# ML estimates for materials that may not exist (not calculations)

CuGa2/InP (110); ML-r2SCAN meta-GGA; interfacial energy: 0.6 J/m^2
CuAu (101)/PdGa (100); ML-r²SCAN+rVV10 (remark: this method failed a lab check); work of interfacial separation: 2.4 J/m^2
glassy AlLaZr (atomic ratio Al:La:Zr = 52:41:7); ML-r2SCAN meta-GGA (remark: a learned potential made the glass); mass density (ρ): 5.0 g cm⁻³
BaSnSeS (P63mc, no. 186), (21-30) slab, from the bulk band edges; ML-r²SCAN+rVV10; ionization potential (IP): 3.7 eV
AuBr (001)/BeBr2 (0001) (P63mc) heterojunction; ML-r²SCAN+rVV10 with HSE06 band edges; valence-band edge of AuBr above that of BeBr2: 2.0 eV
Sr3In2O6 (I4/mmm), (001) surface; ML-r2SCAN meta-GGA; ionization potential (IP): 4.6 eV
LaInPbS4 (P21, no. 4), Tl-on-Pb substitution; ML-r²SCAN+rVV10 with HSE06 band edges (remark: further charges may be stable); E(0/-) - E_VBM: 0.6 eV
Y5O7 (C2/m, no. 12), (101) slab; ML-r2SCAN meta-GGA; work function: 2.7 eV